Surrogate-model predictions

{"compound": "monoclinic HfO2", "system": "interstitial Pd atoms in the 0 charge state", "method": "ML-estimated r2SCAN", "migration barrier [eV]": 2.34}